Machine-learning estimates, not calculations

| crystal | functional | remark | work of separation [J/m²] |
|---|---|---|---|
| orthorhombic BaTiO3(010)/cubic GaP(110) junction | ML-r2SCAN+rVV10 | - | 1.28 |
| film of Al(111) on B-terminated MgB2(0001) (aluminium diboride structure) | ML-r2SCAN+rVV10 | this method has passed no lab check, and failed one on pairs that react | 3.74 |
| hexagonal Ru(10-10)/trigonal MgBe2N2(10-11) junction | ML-r2SCAN+rVV10 | this method failed a lab check: work of separation | 2.06 |
| cubic Laves phase YPt2(100)/monoclinic CoGe(110) junction | ML-r2SCAN+rVV10 | - | 2.86 |
| cubic TaN(100)/anti-ThCr2Si2-type Gd2BiO2(001) junction | ML-r2SCAN+rVV10 | - | 1.84 |
| cubic GaSb(110)/rutile CoF2(101) junction | ML-r2SCAN+rVV10 | - | 0.56 |
| fluorite-type DyH2(111)/trigonal MgI2(0001) junction | ML-r2SCAN+rVV10 | this method failed a lab check: work of separation | 0.17 |
| orthorhombic CaAg(111)/α-W(100) junction | ML-r2SCAN+rVV10 | - | 2.44 |
| TiSi2(010) [Cmcm]/orthorhombic Gd3NbO7(010) junction | ML-r2SCAN+rVV10 | this method failed a lab check: work of separation | 0.92 |
| cubic LaRu2(111)/cubic ZrO2(111) junction | ML-r2SCAN+rVV10 | this method failed a lab check: work of separation | 1.42 |
| orthorhombic Ru5Si3(110)/orthorhombic CoGe2(111) junction | ML-r2SCAN+rVV10 | - | 3.49 |
| tetragonal FePd(101)/MAX-phase Ti2AlN(0001) junction | ML-r2SCAN+rVV10 | - | 4.83 |
| film of Ta(110) on MoO3(100) (molybdite structure) | ML-r2SCAN+rVV10 | this method failed a lab check: a work of adhesion's change between two substrates | 3.43 |
| fcc Au(100)/tetragonal NbPd3(112) junction | ML-r2SCAN+rVV10 | - | 3.16 |
| hexagonal Pt2Si3(0001)/rhombohedral YOF(01-12) junction | ML-r2SCAN+rVV10 | this method failed a lab check: work of separation | 1.74 |
| Pm-3m TiTc(110) on Im-3m V(100) | ML-r2SCAN+rVV10 | - | 4.57 |